# Surrogate-model predictions for known or invented materials

With ML-r2SCAN+rVV10, we obtain for an AgGa4ZnAlCa3Te12(2 2 1) slab (P-1, no. 2) (from the bulk band edges) an ionization potential (IP) of 5.36 eV.

With ML-r2SCAN+rVV10, we obtain for amorphous AgSbPSe (atomic ratio Ag:Sb:P:Se = 54:24:3:19) (remark: a learned potential made the glass) a mass density of 7.69 g/cm3.

With ML-r2SCAN, we obtain for a SnNi(1 1 0) slab (Pnnm, no. 58) a workfunction of 4.50 eV.

Calculations on amorphous CoBC (atomic ratio Co:B:C = 4:28:68, ρ = 2.156 g/cm³) with ML-r2SCAN+rVV10 (remark: a learned potential made the glass) yield a Young's modulus of 240 GPa.

Calculations on amorphous Sr–Zr–O–N (32.4 at.% Sr, 14.6 at.% Zr, 36.1 at.% O and 17 at.% N) with ML-r2SCAN with HSE06's shift (remark: a learned potential made the glass; this method failed a lab check) yield a predicted optical band gap Eg from the Tauc plot of 3.06 eV.

With ML-r2SCAN with HSE06 band edges, we obtain for H on O's site in ZrSiO4 (I41/amd) (remark: further charges may be stable) a donor level (+/0) above Ev of 4.94 eV.

Calculations on amorphous Si30.18P1.99Al1O66.83 with ML-r2SCAN+rVV10 (remark: a learned potential made the glass) yield a Young's modulus of 67 GPa.

Calculations on GaRu2MgBa (I-4m2, no. 119) with ML-r2SCAN yield a bulk modulus of 70 GPa.

Calculations on C6H4N4S (Pbcn, no. 60) with ML-GW (G₀W₀@r2SCAN) yield a predicted band gap of 4.57 eV.

Calculations on the CaSnO3/Pb0.5Ba0.5HfO3 heterojunction, (001) orientation, at the in-plane lattice constant of BaTiO3 with an ML model of a dielectric-dependent hybrid+SOC (remark: this method failed a lab check) yield a valence band step from Ba0.5Pb0.5HfO3 to CaSnO3 of -1.22 eV.

Calculations on the (11-21) surface of Zn4NiSn7 (P6222) with ML-r2SCAN yield a workfunction of 4.23 eV.

Calculations on Ba2SrSO6 (P21/m) with ML-r2SCAN yield a static dielectric constant of 17.7.